This document contains no calculations or measurements, only machine-learned estimates of what each named method would give. Some random noise has been added.

With exchange and correlation described by ML-r2SCAN, the work of separation for the Nb(110)/V2C(111) (ζ-Fe2N structure) interface after the addition of 7.8 S atoms per square nanometre (remark: not checked against measurements) is about 1.8 J/m2.
Our ML-r2SCAN estimate of the relaxed work of separation (cost per unit area of detaching the film, with the impurity on the more favourable face) for In(101) on Al-ended V2AlC(0001) (211 MAX structure) with 7.7 Cl atoms per square nanometre between them (remark: not checked against measurements) is about 0.3 J/m².
Modelling the first-neighbour pair formed by one N atom in an interstitial position and substitutional Cr on the Si site in Si (Fd-3m) with ML-HSE06, one finds that the defect-pair binding energy (all species neutral, positive for attraction) is 2.6 eV.
If ML-HSE06 is used for a defect pair in monolayer WS2 with one vanadium atom adsorbed on the sheet next to one Y atom in place of a host W atom, the resulting binding energy (cost of moving the two defects far apart, all species neutral) is 2.7 eV.
